Machine-learning estimates, not calculations

Fm-3m Au (111) deposited on Fm-3m BaF2 (111) was studied in ML-estimated r2SCAN+rVV10 (remark: this method failed a lab check: work of separation), where its interfacial work of separation equals 0.47 J/m2.
Pm-3m HoHg(110) on I41/amd Sn(101) was studied in ML-estimated r2SCAN+rVV10, where its interfacial work of separation equals 1.78 J/m2.
Within ML-estimated r2SCAN+rVV10, Im-3m Na(100) on Pnma LaAsTe(101) (remark: this method failed a lab check: work of separation) is found to have an interfacial work of separation of 0.84 J/m2.
Within ML-estimated r2SCAN+rVV10, P2/c YTaO4 (001) deposited on Pnma NaMgF3 (010) is found to have an interfacial work of separation of 1.67 J/m2.
the interface between Sr (111) and GaN (11−20) (wurtzite type) was studied in ML-estimated r2SCAN+rVV10 (remark: this method failed its lab check), where its interfacial work of separation equals 1.7 J/m2.
I4/mmm ZrAl3 (001) deposited on C2/m Gd3BiO3 (100) was studied in ML-estimated r2SCAN+rVV10 (remark: this method failed a lab check: work of separation), where its interfacial work of separation equals 1.52 J/m2.
Within ML-estimated r2SCAN+rVV10, Pm-3m TmAu (110) deposited on P4/nmm ZrS (001) is found to have an interfacial work of separation of 1.44 J/m2.
Within ML-estimated r2SCAN+rVV10, the interface between Pb (001) and C (110) (diamond structure) (remark: this method failed its lab check) is found to have an interfacial work of separation of 1.84 J/m2.
F-43m ScPdSb (110) deposited on Fddd Sc2S3 (001) was studied in ML-estimated r2SCAN+rVV10, where its interfacial work of separation equals 1.06 J/m2.
Within ML-estimated r2SCAN+rVV10, R-3m B6P (10-11) deposited on F-43m ZnTe (110) is found to have an interfacial work of separation of 1.4 J/m2.
Fm-3m Ir(111) on Pm-3m ZrIr3(100) was studied in ML-estimated r2SCAN+rVV10, where its interfacial work of separation equals 5.41 J/m2.
Within ML-estimated r2SCAN+rVV10, P6/mmm TaB2 (10-11) deposited on R-3m KLaO2 (0001) (remark: this method failed a lab check: work of separation) is found to have an interfacial work of separation of 0.45 J/m2.